Estimates from a network trained on simulations:

Task: estimate the ML-r2SCAN+rVV10 result for TlMn2S2 (space group I4/mmm).
Answer: bulk modulus 36 GPa

Task: estimate the ML-DFT-r2SCAN result for Ta2P4O15 (space group P4/n).
Answer: bulk modulus 64 GPa

Q: What does ML-DFT-r2SCAN give for Sr2ScRuO6 (space group Fm-3m)?
A: The bulk modulus is 169 GPa.

Task: estimate the ML-DFT-r2SCAN result for BaPt2P2 (space group I4/mmm).
Answer: bulk modulus 95 GPa